Machine-learning estimates for known or invented materials

compound; symmetry; system; functional; ionization potential [eV]
Cs₂HgS₂ (101); I4/mmm, no. 139; from the bulk band edges; ML-HSE06; 4.25
LaScN2; R-3m; (10-17) surface, from the bulk band edges; ML-HSE06; 2.73
Mn2FeF6; P42/mnm; (201) surface, from the bulk band edges; ML-r²SCAN; 5.26
Sc₂VO₄(PO₄); P2₁/c, no. 14; (111̄) surface plane, from the bulk band edges; ML-HSE06; 8.88
K₃InAs₂ (001); C2/c, no. 15; from the bulk band edges; ML-HSE06; 2.92
NaBrO₂F₂ (111); Cmcm, no. 63; from the bulk band edges; ML-HSE06; 8.66
ZnIn₂Te₄ (103); I4̄2m, no. 121; from the bulk band edges; ML-HSE06; 5.79
Cd₃Fe₂O₆ (110); C2, no. 5; from the bulk band edges; ML-r2SCAN+U; 5.55
AlInSnF₁₀ (010); Cmc2₁, no. 36; from the bulk band edges; ML-r²SCAN; 10.96
GaAlP2; Ama2; (010) surface, from the bulk band edges; ML-HSE06; 5.94
RbLiCeO₃ (131); Cmcm, no. 63; from the bulk band edges; ML-HSE06; 5.56
ScAl₃O₆ (010); Pbca, no. 61; from the bulk band edges; ML-HSE06; 8.75
Ba₂CaIn₂As₄ (010); C2/m, no. 12; from the bulk band edges; ML-HSE06; 3.82
CaV4O11; C2/m; (001) surface, from the bulk band edges; ML-HSE06; 8.90
Ag₃Bi₂BO₆ (010); P2₁, no. 4; from the bulk band edges; ML-HSE06; 5.98
BiLuO₃ (110); C2/c, no. 15; from the bulk band edges; ML-r²SCAN; 5.36
K₅Co₇O₁₂ (11̄0); P1, no. 1; from the bulk band edges; ML-HSE06; 4.56
Rb₆TeO₆ (101̄1); R3̄, no. 148; from the bulk band edges; ML-r²SCAN; 2.50
ordered BeSe₀.₅S₀.₅ (011); Pmn2₁, no. 31; from the bulk band edges; ML-r²SCAN; 6.33
MgAl₂O₄ (001); Pnma, no. 62; from the bulk band edges; ML-HSE06; 8.51
Ag₂GeTe₃ (100); P2₁/c, no. 14; from the bulk band edges; ML-r2SCAN+rVV10; 4.90
(CH₈N₅)(C₄N₅); C2, no. 5; (100) surface plane, from the bulk band edges; ML-r²SCAN; 6.09
SiO₂ (110); Fm3̄m, no. 225; from the bulk band edges; ML-r²SCAN; 9.26
HfO₂ (110); Fd3̄m, no. 227; from the bulk band edges; ML-HSE06; 7.16